Estimated by a model fitted to DFT

a cubic NaCl (100)/orthorhombic AgCuS (010) stack was studied in ML-estimated r²SCAN+rVV10, where its work of interfacial separation equals 0.25 J m⁻². a trigonal SiTe2 (0001)/cubic FeRh (111) stack was studied in ML-estimated r²SCAN+rVV10, where its work of interfacial separation equals 2.33 J m⁻². a cubic TiC (100)/hexagonal YGa2 (11-20) stack was studied in ML-estimated r²SCAN+rVV10, where its work of interfacial separation equals 2.01 J m⁻². Within ML-estimated r²SCAN+rVV10, R-3m Ba2NF(01-12) on Cmcm InVO4(010) is found to have a work of interfacial separation of 0.99 J m⁻².